Please note that all values here are machine-learned estimates of the indicated method's results, not actual calculations or measurements. Some random noise has been added.

The segregation energy (dopant energy at the best interface site minus that inside the semiconductor) obtained with surrogate r2SCAN for the H interstitial at the SiGe(110) face beneath a layer of Sn (remark: an idealized interface) is -1.08 eV.
Within the surrogate HSE06 approximation, the incremental binding energy (separate cluster and interstitial minus the combined complex, all neutral) for a vacant site bordered by one Bi in substitutional positions in germanium with a single Au interstitial attached takes the value 3.9 eV.
The surrogate HSE06 data give the pair stabilization energy (energy saved by combining two neutral defects into a neutral complex) for the Co interstitial with the W interstitial as its nearest neighbour in α-Al2O3 as 1.3 eV.
For Pd-ended PdCoO2(0001) (delafossite structure) coated with Fe(110), with 10.2 H atoms per square nanometre at the boundary (remark: this method has passed no lab check, and failed one on pairs that react), surrogate r2SCAN+rVV10 gives the work of separation after relaxation as 4.1 J/m².
For one Ni atom in place of a host Ge atom and interstitial Ti side by side in germanium, surrogate HSE06 gives the pair dissociation energy (energy needed to split the neutral pair into isolated neutral defects) as 2.2 eV.
Surrogate r2SCAN puts the segregation energy for Mg at a site normally held by Si where Li meets SiGe(110) (remark: an idealized interface) at about -1.3 eV.
Based on surrogate HSE06, the binding energy (separated minus paired, all defects neutral) for the B-on-Ge substitution paired with a single Pt atom replacing Ge at nearest-neighbour distance in Ge (Fd-3m) is estimated at about -0.22 eV.
At the surrogate HSE06 level, the cluster binding energy (isolated neutral vacancy and dopants minus the neutral cluster) for the Sb2PV cluster in Ge (Fd-3m) is 4.3 eV.
What does surrogate r2SCAN give for the segregation energy per dopant atom of the S_i defect at the boundary between Ge(111) and a film of Hf5Si3 (Mn5Si3 type) (remark: an idealized interface)? -4.5 eV.
With exchange and correlation described by surrogate HSE06, the pair binding energy (neutral charge states, negative if unbound) for Sn on a host lattice site as a nearest neighbour of Ni at an interstitial site in silicon is 0.5 eV.
